# Estimates from a network trained on simulations for possibly hypothetical materials

At the ML-r²SCAN+rVV10 level, SrCuBr₆ in P-1, No. 2 shows a predicted E_g^dir of 0.44 eV.

At the ML-r²SCAN level, KLi₃Te₂ in P-3m1, No. 164 shows a predicted E_g^dir of 3.27 eV.

According to ML-HSE, RbGaH₄ in Pnma, No. 62 has a predicted E_g^dir of 6.36 eV.

According to ML-r²SCAN, NpP₂ClO₈ in C2/m, No. 12 has a predicted E_g^dir of 0.68 eV.

At the ML-r²SCAN+rVV10 level, (NH₄)₂InF₅ in C2/c, No. 15 shows a predicted E_g^dir of 6.02 eV.

At the ML-HSE level, C₂₈Li₂₆N₄PdS₄ in P-1, No. 2 shows a predicted E_g^dir of 2.07 eV.

At the ML-r²SCAN level, GeAgF4 in I41/a shows a predicted E_g^dir of 2.26 eV.

At the ML-r²SCAN+rVV10 level, RbNiPS₄ in I4/mcm, No. 140 shows a predicted E_g^dir of 1.43 eV.

At the ML-r²SCAN+rVV10 level, Na₄ZrS₄ in P2₁/c, No. 14 shows a predicted E_g^dir of 3.48 eV.

At the ML-r²SCAN+rVV10 level, Au₃(UF₆)₂F₆ in P2₁/c, No. 14 shows a predicted E_g^dir of 1.25 eV.

At the ML-r²SCAN level, Sc₃Ga₃SnGe₂O₁₅ in Pm, No. 6 shows a predicted E_g^dir of 3.25 eV.

According to ML-HSE, Ta2Pd2AlSb in I-42d has a predicted E_g^dir of 0.85 eV.

According to ML-r²SCAN+rVV10, C14H17Sr3S in P-1 has a predicted E_g^dir of 2.94 eV.

According to ML-r²SCAN+rVV10, CdY₂Se₂S₂ in C2, No. 5 has a predicted E_g^dir of 2.09 eV.

At the ML-HSE level, MgAl₃GeN₅ in C2/c, No. 15 shows a predicted E_g^dir of 4.11 eV.

According to ML-r²SCAN+U, cobalt gallate in P4₁22, No. 91 has a predicted E_g^dir of 2.15 eV.

According to ML-r²SCAN+rVV10, RbTlVS₃ in P-1, No. 2 has a predicted E_g^dir of 0.83 eV.

At the ML-r²SCAN level, Sr4NiSn2H13 in Cc shows a predicted E_g^dir of 0.73 eV.

According to ML-r²SCAN+rVV10, Fr₂MgS₂ in Ibam, No. 72 has a predicted E_g^dir of 3.01 eV.

At the ML-HSE level, Ca₂Mg₃TiMnO₉ in Fm-3m, No. 225 shows a predicted E_g^dir of 4.09 eV.

At the ML-r²SCAN+rVV10 level, CsMo₃Se₄Br₂ in P2₁/c, No. 14 shows a predicted E_g^dir of 1.01 eV.

According to ML-HSE, Li₂In₃Si₂As in Imm2, No. 44 has a predicted E_g^dir of 0.90 eV.

According to ML-r²SCAN+U+rVV10, Hf₆Zr₂Ni₆Bi₃O₂₅ in P1, No. 1 has a predicted E_g^dir of 0.77 eV.

According to ML-r²SCAN+rVV10, Cd₃AsIBr₂ in Pm, No. 6 has a predicted E_g^dir of 1.32 eV.